Q: What does ML-r²SCAN+rVV10 give for Tl₃MnRb₃F₈ in No. 166?
A: The energy of formation including the spin-orbit interaction is -2.45 eV atom⁻¹.

Task: estimate the ML-r²SCAN result for La₃PtGa₁₀ in No. 47.
Answer: energy of formation including the spin-orbit interaction -0.72 eV atom⁻¹